CaSi3HBr (P21/m) by ML-DFT-HSE06 => predicted E$_{gap}$ 1.4 eV
RhInSb (I4/mmm) by ML-DFT-HSE06 => predicted E$_{gap}$ 0.0 eV
orthorhombic GaMgRbAs$_{2}$ (Cmme) by ML-DFT-HSE06 => predicted E$_{gap}$ 1.4 eV
orthorhombic NbGaO$_{4}$ (Pnc2) by ML-PBE0 => predicted E$_{gap}$ 5.6 eV
orthorhombic Hf$_{2}$Ca$_{3}$O$_{7}$ (Cmc2$_{1}$) by ML-HSEsol => predicted E$_{gap}$ 6.2 eV
monoclinic Ag$_{2}$As$_{12}$Pd (P2$_{1}$/c) by ML-DFT-HSE06 => predicted E$_{gap}$ 0.6 eV
orthorhombic TiSc$_{3}$C$_{2}$S$_{2}$ (Aem2) by ML-DFT-HSE06 => predicted E$_{gap}$ 0.0 eV
tetragonal Ni$_{2}$Y$_{5}$IF (I4/mcm) by ML-DFT-HSE06 => predicted E$_{gap}$ 0.0 eV
monoclinic Ga$_{2}$Bi$_{2}$BaO$_{7}$ (C2) by ML-DFT-HSE06 => predicted E$_{gap}$ 4.4 eV
orthorhombic CdH$_{2}$SeBr$_{2}$ (Cmc2$_{1}$) by ML-DFT-HSE06 => predicted E$_{gap}$ 3.9 eV
Cs3Sr2F7 (I4/mmm) by ML-GW (G0W0@r²SCAN) => predicted E$_{gap}$ 10.0 eV
(LiH4)2V(LiH3)Cl5 (Pnma) by ML-DFT-HSE06 => predicted E$_{gap}$ 3.3 eV
La9Sc7O16Se8 (Amm2) by ML-DFT-HSE06 => predicted E$_{gap}$ 3.0 eV
hexagonal ordered W$_{0.5}$Mo$_{0.5}$N$_{2}$ (P$\bar{6}$m2) by ML-DFT-HSE06 => predicted E$_{gap}$ 1.4 eV
monoclinic W$_{2}$CuYO$_{8}$ (P2/c) by an ML model of an optimally tuned hybrid with spin-orbit coupling => predicted E$_{gap}$ 2.3 eV
monoclinic Au$_{2}$HgF$_{8}$ (P2$_{1}$/c) by ML-DFT-HSE06 => predicted E$_{gap}$ 3.7 eV
orthorhombic AlMgY$_{3}$BaSe$_{8}$ (Amm2) by an ML model of an optimally tuned hybrid with spin-orbit coupling => predicted E$_{gap}$ 2.8 eV
Ba2NiN2 (P-3m1) by ML-DFT-HSE06 => predicted E$_{gap}$ 1.5 eV
tetragonal CdK$_{2}$At$_{2}$F$_{2}$ (P4/nmm) by ML-DFT-HSE06 => predicted E$_{gap}$ 2.8 eV
monoclinic AgNaRbAs (P2$_{1}$/m) by ML-DFT-HSE06 => predicted E$_{gap}$ 1.4 eV
cubic ordered Ca$_{3}$Mg$_{2.5}$Cd$_{4.5}$O$_{10}$ (P$\bar{4}$3m) by ML-DFT-HSE06 => predicted E$_{gap}$ 2.5 eV
monoclinic PaLi$_{2}$NaTe$_{4}$ (P2/m) by ML-DFT-HSE06 => predicted E$_{gap}$ 1.4 eV
orthorhombic Al$_{2}$Sr$_{3}$O$_{7}$ (Cmcm) by ML-DFT-HSE06 => predicted E$_{gap}$ 3.7 eV
monoclinic ordered In$_{0.5}$Ga$_{0.5}$TeRu$_{2}$ (Pc) by ML-DFT-HSE06 => predicted E$_{gap}$ 0.0 eV
triclinic TiNpGd$_{2}$O$_{6}$ (P1) by ML-DFT-HSE06 => predicted E$_{gap}$ 2.1 eV
orthorhombic BaCl$_{2}$O$_{6}$ (Fdd2) by ML-DFT-HSE06 => predicted E$_{gap}$ 7.2 eV
monoclinic HfLi$_{2}$S$_{3}$ (C2/c) by ML-GW (G0W0@r²SCAN) => predicted E$_{gap}$ 3.1 eV
Zn24RhSb5I30 (C2/m) by ML-HSEsol => predicted E$_{gap}$ 1.6 eV
TaSSe3 (Pnma) by ML-DFT-HSE06 => predicted E$_{gap}$ 0.0 eV
monoclinic Ca$_{3}$O$_{2}$I$_{2}$ (C2/m) by ML-DFT-HSE06 => predicted E$_{gap}$ 4.4 eV
orthorhombic TlCu$_{3}$GeBiSe$_{6}$ (P2$_{1}$2$_{1}$2$_{1}$) by ML-DD-r²SCANH with spin-orbit coupling => predicted E$_{gap}$ 0.8 eV